## Ru3Sb on amorphous ZrO2
ML-DFT-r2SCAN results
remark: a learned potential made the glass
W_sep (unrelaxed): 0.55 J m-2

## Os₃Sr/a-SiO₂ gate stack
ML-DFT-r2SCAN results
remark: a learned potential made the glass
W_sep (unrelaxed): 1.78 J m-2

## crystalline Ti₃ZrC₄/a-HfO₂ gate stack
ML-DFT-r2SCAN results
remark: a learned potential made the glass
W_sep (unrelaxed): 1.83 J m-2

## Ta₃Fe/a-ZrO₂ gate stack
ML-DFT-r2SCAN results
remark: a learned potential made the glass
W_sep (unrelaxed): 3.69 J m-2

## N3Si on amorphous Al2O3 with 2 O/nm² between them
ML-DFT-r2SCAN results
remark: a learned potential made the glass
W_sep (unrelaxed): 2.60 J m-2

## crystalline NbTaC₂/a-ZrO₂ gate stack, with 2 O/nm² at the interface
ML-DFT-r2SCAN results
remark: a learned potential made the glass
W_sep (unrelaxed): 3.68 J m-2

## largely disordered La₃Ru/a-Al₂O₃ gate stack
ML-DFT-r2SCAN results
remark: a learned potential made the glass
W_sep (unrelaxed): 3.56 J m-2

## crystalline NiW/a-Al₂O₃ gate stack, with 2 O/nm² at the interface
ML-DFT-r2SCAN results
remark: a learned potential made the glass
W_sep (unrelaxed): 2.30 J m-2

## crystalline NbTaN2 on amorphous HfO2
ML-DFT-r2SCAN results
remark: a learned potential made the glass
W_sep (unrelaxed): 1.46 J m-2

## crystalline RuC on amorphous HfO2
ML-DFT-r2SCAN results
remark: a learned potential made the glass
W_sep (unrelaxed): 1.81 J m-2

## La₃Tl/a-HfSiO₄ gate stack
ML-DFT-r2SCAN results
remark: a learned potential made the glass
W_sep (unrelaxed): 2.54 J m-2

## Re₃Ru/a-Al₂O₃ gate stack, with 4.5 O/nm² at the interface
ML-DFT-r2SCAN results
remark: a learned potential made the glass
W_sep (unrelaxed): 1.83 J m-2

## NiPb/a-Al₂O₃ gate stack
ML-DFT-r2SCAN results
remark: a learned potential made the glass
W_sep (unrelaxed): 0.19 J m-2

## In₃Pt/a-ZrO₂ gate stack, with 2 O/nm² at the interface
ML-DFT-r2SCAN results
remark: a learned potential made the glass
W_sep (unrelaxed): 1.73 J m-2

## Nb₃In/a-Al₂O₃ gate stack
ML-DFT-r2SCAN results
remark: a learned potential made the glass
W_sep (unrelaxed): 1.11 J m-2

## crystalline Mo3TiN4 on amorphous HfSiO4
ML-DFT-r2SCAN results
remark: a learned potential made the glass
W_sep (unrelaxed): 1.16 J m-2